Estimated by a model fitted to DFT

Task: estimate the ML-predicted r2SCAN+rVV10 result for Fe₄N(110) [Pm3̄m] grown on AlP(110) [F4̄3m] (remark: this method failed a lab check: work of separation).
Answer: W_sep 2.4 J/m2

Q: What does ML-predicted r2SCAN+rVV10 give for Lu(101̄0) [P6₃/mmc] grown on YH₂(110) [Fm3̄m]?
A: The W_sep is 2.5 J/m2.

Q: What does ML-predicted r2SCAN+rVV10 give for Ti₂O(011̄1) [P3̄m1] grown on Co(101̄1) [P6₃/mmc]?
A: The W_sep is 4.2 J/m2.

Task: estimate the ML-predicted r2SCAN+rVV10 result for HfMo₂(111) [Fd3̄m] grown on Li₂Te(111) [Fm3̄m] (remark: this method failed a lab check: work of separation).
Answer: W_sep 1.3 J/m2

Task: estimate the ML-predicted r2SCAN+rVV10 result for TbMg(100) [Pm3̄m] grown on TbHg(100) [Pm3̄m].
Answer: W_sep 3.1 J/m2

Q: What does ML-predicted r2SCAN+rVV10 give for TiB₂(0001) [P6/mmm] grown on MgB₉N(011̄5) [R3̄m] (remark: this method failed a lab check: work of separation)?
A: The W_sep is 5.2 J/m2.

Q: What does ML-predicted r2SCAN+rVV10 give for HfSiS(001) [P4/nmm] grown on FeP₂(101) [Pnnm] (remark: this method failed a lab check: work of separation)?
A: The W_sep is 0.9 J/m2.

Task: estimate the ML-predicted r2SCAN+rVV10 result for Pm-3m RuAl(100) on Pn-3m SiC2N4(100) (remark: this method failed a lab check: work of separation).
Answer: W_sep 2.7 J/m2

Q: What does ML-predicted r2SCAN+rVV10 give for Mo₅Si₃(100) [I4/mcm] grown on TaC(100) [Fm3̄m]?
A: The W_sep is 3.2 J/m2.

Task: estimate the ML-predicted r2SCAN+rVV10 result for Fe₂B(001) [I4/mcm] grown on HfO₂(010) [Pbca] (remark: this method failed a lab check: work of separation).
Answer: W_sep 2.5 J/m2

Q: What does ML-predicted r2SCAN+rVV10 give for C2221 Y3TaO7(110) on Fm-3m CeO2(111)?
A: The W_sep is 2.4 J/m2.

Q: What does ML-predicted r2SCAN+rVV10 give for Ga₂O₃(0001) [R3̄c] grown on ZnTe(100) [F4̄3m]?
A: The W_sep is 0.8 J/m2.

Q: What does ML-predicted r2SCAN+rVV10 give for Fm-3m Rh(110) on P4/mcc NbTe4(110)?
A: The W_sep is 2.6 J/m2.

Task: estimate the ML-predicted r2SCAN+rVV10 result for Mo₃Al₂C(100) [P4₁32] grown on HfO₂(100) [Pca2₁] (remark: this method failed a lab check: work of separation).
Answer: W_sep 2.3 J/m2

Q: What does ML-predicted r2SCAN+rVV10 give for Ti₈C₅(0001) [R3̄m] grown on Nb₂C(011) [Pnma]?
A: The W_sep is 4.2 J/m2.

Task: estimate the ML-predicted r2SCAN+rVV10 result for In(001) [I4/mmm] grown on FeAl₆(111) [Cmcm].
Answer: W_sep 1.4 J/m2

Task: estimate the ML-predicted r2SCAN+rVV10 result for PaAs₂(001) [P4/nmm] grown on InN(101̄0) [P6₃mc] (remark: this method failed a lab check: work of separation).
Answer: W_sep 1.8 J/m2

Task: estimate the ML-predicted r2SCAN+rVV10 result for Ca₄As₂O(101) [I4/mmm] grown on SrAgP(101̄0) [P6₃/mmc].
Answer: W_sep 1.2 J/m2

Task: estimate the ML-predicted r2SCAN+rVV10 result for Ti₂GaN(0001) [P6₃/mmc] grown on Ba₃In₂O₆(001) [I4/mmm] (remark: this method failed a lab check: work of separation).
Answer: W_sep 2.9 J/m2

Task: estimate the ML-predicted r2SCAN+rVV10 result for Fm-3m Ag(110) on Fm-3m Rh(110).
Answer: W_sep 2.9 J/m2

Task: estimate the ML-predicted r2SCAN+rVV10 result for Re(0001) [P6₃/mmc] grown on ZnGeN₂(100) [Pna2₁] (remark: this method failed a lab check: work of separation).
Answer: W_sep 2.8 J/m2

Task: estimate the ML-predicted r2SCAN+rVV10 result for P63/mmc NiSb(10-10) on R-3m Bi2Te2Se(0001) (remark: this method failed a lab check: work of separation).
Answer: W_sep 0.3 J/m2

Q: What does ML-predicted r2SCAN+rVV10 give for GaN(101̄0) [P6₃mc] grown on BeF₂(101̄1) [P3₁21]?
A: The W_sep is 1.1 J/m2.

Task: estimate the ML-predicted r2SCAN+rVV10 result for Pd(111) [Fm3̄m] grown on NaI(100) [Fm3̄m] (remark: this method failed a lab check: work of separation).
Answer: W_sep 0.8 J/m2